crystal  space group  case  functional  remark  result
Au<sub>3</sub>N  Pmmn, orthorhombic  -  ML-r²SCAN, quasi-harmonic to first order  -  mean linear thermal expansion at 300 K by r2SCAN 14 10⁻⁶/K
YSb/AlGaN<sub>2</sub> (000-1) Schottky contact  -  -  ML-r²SCAN with HSE06 band edges  this method failed a lab check  electron barrier 1.8 eV
Ga<sub>6</sub>CuY  P4/mmm, tetragonal  -  ML-r2SCAN meta-GGA  -  plasma frequency 4.6 eV
Li2Ga2SeS3  C2  Ti on Se's site, in the growth that favours it most  ML-r²SCAN with HSE06 band edges  further charges may be stable  formation energy with Fermi level in mid gap 3.2 eV